Neither calculated nor measured, every value below is a machine-learned model's estimate of what the named method would find. Some random noise has been added.

The value we adopt for the ML-estimated r2SCAN+rVV10 work of separation of Co(0001) in contact with CeO2(111) (fluorite structure) across an interface containing Cl impurities at 1.2e15 cm⁻² (remark: this method failed a lab check: a work of adhesion's change between two substrates) is about 0.54 J/m2.
According to ML-estimated r2SCAN+rVV10, the relaxed work of separation (impurity left on the energetically preferred surface) for a layer of Ag(111) on a substrate of α-cristobalite-type SiO2(001) with a sheet density of 7.6e14 O atoms per cm² sandwiched between them (remark: this method failed a lab check: a work of adhesion's change between two substrates) equals about 2.7 J/m².
Note that the ML-estimated r2SCAN+rVV10 relaxed separation energy per unit area for Cu(111) on rhombohedral MoB2-type MoB2(10-14) with 1.3e15 atoms/cm² of S between them (remark: this method has passed no lab check, and failed one on pairs that react) is about 1.0 J/m2.
Entry for the Ag(111)-on-MnP-type NiGe(111) interface carrying 4.9e14 Zr atoms per square centimetre (remark: not checked against measurements): ML-estimated r2SCAN relaxed work of separation (impurity left on the energetically preferred surface) = about 1.7 J/m².
Within the ML-estimated r2SCAN+rVV10 approximation, the work of separation (relaxed separated slabs minus the joined interface, per unit area, with the impurity on its preferred side) for a film of Ca(001) on Hf-ended aluminium diboride-type HfB2(0001) with Cl at 6.4 atoms per nm² at the interface (remark: this method has passed no lab check, and failed one on pairs that react) takes the value 1.07 J/m2.
The relaxed work of adhesion for a layer of Cu(111) on a substrate of MoSi-ended A15-type Mo3Si(001) with H at a dose of 7.4e14 cm^-2 sandwiched between them (remark: this method has passed no lab check, and failed one on pairs that react), according to ML-estimated r2SCAN+rVV10, is 2.5 J/m2.
The ML-estimated r2SCAN+rVV10 prediction for the relaxed work of separation (impurity left on the energetically preferred surface) of a layer of W(110) on a substrate of TaN(110) (rock salt structure) with 3.7 atoms/nm² of P sandwiched between them (remark: this method has passed no lab check, and failed one on pairs that react) is 2.99 J/m².
Q: What is the ML-estimated r2SCAN work of separation for Al3Sc(111) on C49-type TiSi2(111) with 0.81 ML of H trapped beneath the film (remark: not checked against measurements)? A: 0.77 J/m².
The ML-estimated r2SCAN functional places the relaxed work of separation (impurity left on the energetically preferred surface) for Mo(110)/Sr-ended SrHfO3(010) (orthorhombic perovskite structure) with B at 6.0 atoms per nm² between film and substrate (remark: not checked against measurements) at 1.7 J/m².
The work of separation (relaxed separated slabs minus the joined interface, per unit area, with the impurity on its preferred side) for the TiAl(101)/Hf-ended SrHfO3(010) (orthorhombic perovskite structure) junction incorporating 1.0e15 F atoms per square centimetre (remark: this method failed a lab check: a work of adhesion's change between two substrates), according to ML-estimated r2SCAN+rVV10, is 0.87 J/m2.
The table lists the ML-estimated r2SCAN+rVV10 work of separation (relaxed separated slabs minus the joined interface, per unit area, with the impurity on its preferred side) for Sn(100) on C-ended WC(0001) (tungsten carbide structure) with 1.3e15 C atoms per square centimetre where the two meet (remark: this method has passed no lab check, and failed one on pairs that react) as 0.66 J/m2.
Property: impurity-modified work of separation; system: Ga-ended Ti2GaC(0001) (211 MAX structure) coated with Ru(0001), with 7.0e14 Cl atoms per square centimetre at the boundary (remark: not checked against measurements); ML-estimated r2SCAN value: 0.17 J/m2.
For MoSi2(001) (molybdenum disilicide structure) covered first with 9.8 atoms of S per square nanometre and then with TiN(001) (remark: not checked against measurements), the work of adhesion (energy per area to part the interface into relaxed surfaces, leaving the impurity where the energy is lower) at the ML-estimated r2SCAN level of theory is about 0.70 J/m2.
Density functional theory with ML-estimated r2SCAN puts the interfacial work of separation for a layer of Os(0001) on a substrate of YF3(001) (β-YF3 structure) with F impurities at 6.9e14 cm⁻² sandwiched between them (remark: not checked against measurements) at 0.7 J/m2.
Within ML-estimated r2SCAN, the impurity-modified work of separation for an overlayer of Mo(110) on V-ended SrVO3(001) (cubic perovskite structure) with 9.1 S atoms per square nanometre at the buried interface (remark: not checked against measurements) comes to 0.28 J/m2.
For an interface holding 3/4 ML of F between Cu(111) and corundum-type In2O3(01-12) (remark: this method failed a lab check: a work of adhesion's change between two substrates), the relaxed separation work expected from ML-estimated r2SCAN+rVV10 is 1.2 J/m2.
Checked the ML-estimated r2SCAN relaxed film-substrate work of separation for a layer of RuAl(110) on a substrate of ReB2(11-20) (rhenium diboride structure) with O impurities at 4.0e14 cm⁻² sandwiched between them (remark: not checked against measurements) and got 3.02 J/m².
Evaluating the relaxed work of adhesion for In(101) deposited over S at an areal density of 13.2 nm^-2 on zircon-type ScPO4(100) (remark: not checked against measurements) with ML-estimated r2SCAN gives about 0.07 J/m².
